Estimated by a model fitted to DFT

- C2/m Sr2Ru3O10(100) on Pm-3m NdHg(110): estimated r2SCAN+rVV10 work of separation 3.66 J/m²
- Pmmn Ag3Sn(100) on Pm-3m MgPd(111): estimated r2SCAN+rVV10 work of separation 2.32 J/m²
- LaRh2(111) (Fd-3m) on top of ScPt3(111) (Pm-3m): estimated r2SCAN+rVV10 work of separation 3.55 J/m²
- Ti3AlC(100) (Pm-3m) on top of Zr3AlN(021) (Cmcm): estimated r2SCAN+rVV10 work of separation 3.69 J/m²
- Co2MnGa(110) (Fm-3m) on top of Nb6C5(021) (C2/m): estimated r2SCAN+rVV10 work of separation 3.5 J/m²
- CdZnTe2(112) (P-4m2) [zincblende (110)] on top of BaBiO3(10-1) (C2/m): estimated r2SCAN+rVV10 work of separation 0.92 J/m²
- Y3Ge5(010) (Fdd2) on top of Pd2Ge(10-10) (P-62m): estimated r2SCAN+rVV10 work of separation 2.48 J/m²
- Sb2Te(0001) (P-3m1) on top of Sc4C3(110) (I-43d): estimated r2SCAN+rVV10 (remark: this method failed a lab check: work of separation) work of separation 2.26 J/m²